# A fitted model's guesses for materials that may not exist

| compound | symmetry | system | method | remark | result |
|---|---|---|---|---|---|
| orthorhombic K2CuVS4 | Fddd, No. 70 | - | ML-r2SCAN+rVV10 | - | effective hole mass 1.9 mₑ |
| cubic BaGa2Au2S5 | Fm-3m, No. 225 | - | ML-DD-RSH-CAM with spin-orbit coupling | - | estimated band gap Eg 2.8 eV |
| Cd(SH)Br | Fmm2 | - | ML-r2SCAN+rVV10 | - | B0 24 GPa |
| film of RuZn3 on InGaP2(001) | - | - | ML-r²SCAN | - | interfacial energy per unit area (γ_int) 0.7 J/m^2 |
| film of YRh5 on silicon(111) | - | - | ML-r2SCAN with HSE06 band edges | this method failed a lab check | Ec − EF at the interface 0.5 eV |
| Ti8AlSb2 | C2/m | - | ML-r²SCAN | without LO-TO splitting | highest Γ-point phonon frequency 336 cm^-1 |
| orthorhombic CsRbTlSb | Imm2, No. 44 | Sc_Rb | an ML model of the study of a defect (r2SCAN, against HSE06's band edges) | further charges may be stable | defect formation energy (DFE) with EF at the center of the band gap, under defect-favoring growth conditions 1.6 eV |
| In0.9375Ga0.0625As/indium phosphide heterostructure (substrate: GaP0.375Sb0.625(110)) | - | - | ML-HSE06+SOC | this method failed a lab check | valence band offset of In0.9375Ga0.0625As with respect to InP 0.6 eV |
| potassium telluride (111)/rhombohedral alumina(01-12) junction | - | - | ML-r2SCAN+rVV10 with HSE06 band edges | - | valence band offset of K2Te with respect to Al2O3 2.7 eV |
| rhombohedral BaCaPCl | R3m, No. 160 | - | ML-r2SCAN+rVV10 | without LO-TO splitting | highest Γ-point phonon frequency 264 cm^-1 |
| orthorhombic Bi2Te3 | Fddd, No. 70 | bismuth vacancy (Vac_Bi) diffusion, ion charge: 3, path: the easiest | ML-r2SCAN+rVV10 on a learned potential's paths | - | diffusion energy barrier 1.3 eV |
| bismuth selenide monolayer supported on gold(111) | - | - | ML-r2SCAN+rVV10 | - | unrelaxed W_sep 0.6 J/m^2 |
| film of Sc5Si3 on c-BN(110) | - | - | ML-r²SCAN | - | interfacial energy per unit area (γ_int) 2.5 J/m^2 |
| CsNaEuTaO5 | P4/nmm | - | ML-r²SCAN | without LO-TO splitting | highest Γ-point phonon frequency 809 cm^-1 |
| monoclinic NaLi3Si4O10 | C2/m, No. 12 | (001) facet, from the bulk band edges | ML-HSE06 | - | IP 6.9 eV |
| cubic MgIr4Sb | F-43m, No. 216 | - | ML-r²SCAN | - | formation energy -0.1 eV/atom |